These calculated values have been blurred a little, so none is exact.

Density functional theory with approximate r²SCAN+rVV10 with HSE06 band edges puts the conduction-band edge of the film above that of the substrate for CuBSe2(110) deposited on Ba2ZnAs2(110) at about 0.0 eV.
Based on approximate r²SCAN+rVV10 with HSE06 band edges, the conduction-band edge of the film above that of the substrate for P42/mnm MgF2(101) on R-3m Sr3P2O8(0001) is estimated at about -3.45 eV.
The value we adopt for the approximate r²SCAN+rVV10 with HSE06 band edges conduction-band edge of the film above that of the substrate of TlInTe2(100) deposited on Ge2Sb2Te5(0001) is about -0.1 eV.
According to approximate r²SCAN+rVV10 with HSE06 band edges, the conduction-band edge of the film above that of the substrate for OsSb2(101) deposited on BeS(100) equals about -1.38 eV.
According to approximate r²SCAN+rVV10 with HSE06 band edges, the conduction-band edge of the film above that of the substrate for PdS2(001) deposited on tetragonal BaTiO3(100) equals about -0.20 eV.
The conduction-band edge of the film above that of the substrate for MgTe(11-20) deposited on WO3(001), according to approximate r²SCAN+rVV10 with HSE06 band edges, is about 3.62 eV.
With exchange and correlation described by approximate r²SCAN+rVV10 with HSE06 band edges, the conduction-band edge of the film above that of the substrate for P-4m2 InGaAs2(001) [zincblende (100)] on Fm-3m CrN(100) is about -0.6 eV.
If approximate r²SCAN+rVV10 with HSE06 band edges is used for SrCaGe(100) deposited on SrS(100), the resulting conduction-band edge of the film above that of the substrate is 0.71 eV.
Checked the approximate r²SCAN+rVV10 with HSE06 band edges conduction-band edge of the film above that of the substrate for CaO(100) deposited on ZnGeN2(010) and got about 1.9 eV.
The approximate r²SCAN+rVV10 with HSE06 band edges value of the conduction-band edge of the film above that of the substrate for BaZrO3(100) deposited on InGaO3(11-20) is about 0.73 eV.
The predicted conduction-band edge of the film above that of the substrate for SiC(100) [F-43m] deposited on AgYTe2(001), using approximate r²SCAN+rVV10 with HSE06 band edges, is -1.14 eV.
For In2Si2O7(110) deposited on CaF2(111), the conduction-band edge of the film above that of the substrate at the approximate r²SCAN+rVV10 with HSE06 band edges level of theory is about -3.18 eV.
In approximate r²SCAN+rVV10 with HSE06 band edges, the conduction-band edge of the film above that of the substrate associated with ZnGeO3(0001) deposited on SeO2(100) is 2.10 eV.
For a system consisting of AlSb(111)B deposited on rhombohedral Ga2O3(0001), the approximate r²SCAN+rVV10 with HSE06 band edges conduction-band edge of the film above that of the substrate is about 0.5 eV.
For a system consisting of Bi2O3(010) deposited on ZnF2(101), the approximate r²SCAN+rVV10 with HSE06 band edges conduction-band edge of the film above that of the substrate is 0.0 eV.
In this work, the conduction-band edge of the film above that of the substrate for Ba4As2O(001) deposited on AlN(11-20) at the approximate r²SCAN+rVV10 with HSE06 band edges level is -1.5 eV.
